# Approximate values from a learned model for known or invented materials (not calculations)

Calculations on V_{Mg} in magnesium tantalum sulfide (MgTa2S4) (space group Imm2) (at the chemical potential limit most favorable to the defect) with ML-r²SCAN+rVV10 with HSE06 band edges (remark: further charges may be stable) yield a formation energy with Fermi level in mid gap of 0.1 eV. Calculations on Bi on S's site in BaSrY2S5 (space group C2/m) with an ML model of the study of a defect (r²SCAN+rVV10, against HSE06's band edges) (remark: further charges may be stable) yield a defect's formation energy in mid-gap, under the growth that favours it of 1.5 eV. With ML-r²SCAN+rVV10 with HSE06 band edges, we obtain for In_{Ag} in AgIn2PS2 (space group I-4m2) (at the chemical potential limit most favorable to the defect) (remark: further charges may be stable) a formation energy with Fermi level in mid gap of 0.0 eV. With ML-r²SCAN+rVV10 with HSE06 band edges, we obtain for Te vacancy in Ho2TeSe2 (space group R-3m) (in the growth that favours it most) (remark: further charges may be stable) a formation energy with Fermi level in mid gap of 1.6 eV. With ML-r²SCAN with HSE06 band edges, we obtain for N_{S} in tetragonal AsCu3S4 (at the chemical potential limit most favorable to the defect) (remark: further charges may be stable) a formation energy with Fermi level in mid gap of 2.9 eV. Calculations on Ba on K's site in K2TeO3 (space group P-3) (in the growth that favours it most) with ML-r²SCAN with HSE06 band edges (remark: further charges may be stable) yield a formation energy with Fermi level in mid gap of 0.1 eV. With ML-r²SCAN+rVV10 with HSE06 band edges, we obtain for Ru_{Si} in OSiSr3 (space group Pnma) (at the chemical potential limit most favorable to the defect) (remark: further charges may be stable) a formation energy with Fermi level in mid gap of 2.2 eV. Calculations on Ca_{Ge} in CaGeO5Si (space group C2/c) (at the chemical potential limit most favorable to the defect) with ML-r²SCAN with HSE06 band edges (remark: further charges may be stable) yield a formation energy with Fermi level in mid gap of 3.3 eV. Calculations on interstitial H in Mg2SiO4 (space group Fd-3m) with an ML model of the study of a defect (r²SCAN, against HSE06's band edges, with one trapped carrier's self-interaction removed) (remark: further charges may be stable) yield a defect's formation energy in mid-gap, under the growth that favours it of 2.2 eV. With ML-r²SCAN with HSE06 band edges, we obtain for V_{Sn} in Ag3P6S3Sn2 (space group I-43m) (at the chemical potential limit most favorable to the defect) (remark: further charges may be stable) a formation energy with Fermi level in mid gap of 0.8 eV. With an ML model of the study of a defect (r²SCAN, against HSE06's band edges), we obtain for W_{Ge} in Al2GeN4Zn (space group I-42m) (remark: further charges may be stable) a defect's formation energy in mid-gap, under the growth that favours it of 1.7 eV. Calculations on S_{Te} in lanthanum bismuth telluride (LaBi3Te6) (space group P2_1/m) (at the chemical potential limit most favorable to the defect) with ML-r²SCAN+rVV10 with HSE06 band edges (remark: further charges may be stable) yield a formation energy with Fermi level in mid gap of 0.2 eV. With an ML model of the study of a defect (r²SCAN, against HSE06's band edges), we obtain for Mo_{V} in barium vanadium oxide (BaV8O21) (space group P-1) (remark: further charges may be stable) a defect's formation energy in mid-gap, under the growth that favours it of -1.3 eV. With ML-r²SCAN+rVV10 with HSE06 band edges, we obtain for H_{i} in ordered GeSe0.75S0.25 (space group P-1) (at the chemical potential limit most favorable to the defect) (remark: further charges may be stable) a formation energy with Fermi level in mid gap of 1.6 eV. Calculations on V_{Ba} in ordered Ba0.75Sr0.25O (space group Cmmm) (at the chemical potential limit most favorable to the defect) with ML-r²SCAN with HSE06 band edges (remark: further charges may be stable) yield a formation energy with Fermi level in mid gap of 0.0 eV. Calculations on Te vacancy in Cu2MgSiTe3S (space group Cm) (in the growth that favours it most) with ML-r²SCAN+rVV10 with HSE06 band edges (remark: further charges may be stable) yield a formation energy with Fermi level in mid gap of 2.4 eV. With ML-r²SCAN with HSE06 band edges, we obtain for N_{S} in cooperite (PtS) (at the chemical potential limit most favorable to the defect) (remark: further charges may be stable) a formation energy with Fermi level in mid gap of 3.1 eV. With an ML model of the study of a defect (r²SCAN, against HSE06's band edges, with one trapped carrier's self-interaction removed), we obtain for H_{i} in yttrium aluminum oxide (YAl3O6) (space group C2/c) (remark: further charges may be stable) a defect's formation energy in mid-gap, under the growth that favours it of 1.2 eV. Calculations on Bi_{Pt} in lead platinum bromide (PbPtBr6) (space group C2/c) with an ML model of the study of a defect (r²SCAN+rVV10, against HSE06's band edges) (remark: further charges may be stable) yield a defect's formation energy in mid-gap, under the growth that favours it of 1.0 eV. With an ML model of the study of a defect (r²SCAN+rVV10, against HSE06's band edges), we obtain for Sb on Te's site in In2Te5 (space group P63/m) (remark: further charges may be stable) a defect's formation energy in mid-gap, under the growth that favours it of 0.7 eV. With ML-r²SCAN with HSE06 band edges, we obtain for interstitial Mg in MgZnSnO4 (space group Imma) (in the growth that favours it most) (remark: further charges may be stable) a formation energy with Fermi level in mid gap of 0.5 eV. With ML-r²SCAN with HSE06 band edges, we obtain for F on S's site in CuGa2AsS2 (space group I-4m2) (in the growth that favours it most) (remark: further charges may be stable) a formation energy with Fermi level in mid gap of 1.5 eV. With ML-r²SCAN with HSE06 band edges, we obtain for Bi_{Te} in yttrium bismuth telluride (YBi3Te6) (space group P2_1/m) (at the chemical potential limit most favorable to the defect) (remark: further charges may be stable) a formation energy with Fermi level in mid gap of 0.4 eV. With ML-r²SCAN with HSE06 band edges, we obtain for La_{Ca} in Ca2O8S3 (space group P-1) (at the chemical potential limit most favorable to the defect) (remark: further charges may be stable) a formation energy with Fermi level in mid gap of 1.0 eV. With an ML model of the study of a defect (r²SCAN, against HSE06's band edges), we obtain for Nb_{W} in tungsten oxide (WO3) (space group Pnma) (remark: further charges may be stable) a defect's formation energy in mid-gap, under the growth that favours it of 1.4 eV. Calculations on La on Ba's site in BaTi4O9 (space group Pmmn) (in the growth that favours it most) with ML-r²SCAN with HSE06 band edges (remark: further charges may be stable) yield a formation energy with Fermi level in mid gap of -0.9 eV. Calculations on S_{Cd} in cadmium gold sulfide (Cd2Au2S3) (space group F222) (at the chemical potential limit most favorable to the defect) with ML-r²SCAN with HSE06 band edges (remark: further charges may be stable) yield a formation energy with Fermi level in mid gap of 1.9 eV. With ML-r²SCAN with HSE06 band edges, we obtain for Ga_{C} in scandium carbide (Sc4C3) (space group I-43d) (at the chemical potential limit most favorable to the defect) (remark: further charges may be stable) a formation energy with Fermi level in mid gap of 3.6 eV. With ML-r²SCAN with HSE06 band edges, we obtain for Se_{S} in NaP2S6Sb (space group P2_1/c) (at the chemical potential limit most favorable to the defect) (remark: further charges may be stable) a formation energy with Fermi level in mid gap of 0.0 eV. Calculations on interstitial Cl in Nb3SBr7 (space group P3m1) (in the growth that favours it most) with ML-r²SCAN+rVV10 with HSE06 band edges (remark: further charges may be stable) yield a formation energy with Fermi level in mid gap of 2.0 eV. Calculations on Co_{i} in cadmium phosphide (CdP2) (space group P4_32_12) with an ML model of the study of a defect (r²SCAN, against HSE06's band edges) (remark: further charges may be stable) yield a defect's formation energy in mid-gap, under the growth that favours it of 2.6 eV. With an ML model of the study of a defect (r²SCAN, against HSE06's band edges), we obtain for interstitial H in AgCu2TaTe2Se2 (space group Cmm2) (remark: further charges may be stable) a defect's formation energy in mid-gap, under the growth that favours it of 2.0 eV.